Hf3FeNi12 [Pbam] | ML-r2SCAN | resistivity times mean free path: 33.7 ×10⁻¹⁶ Ω m²
CuAuMg4 [C2, no. 5] | ML-r2SCAN | resistivity times mean free path: 13.7 ×10⁻¹⁶ Ω m²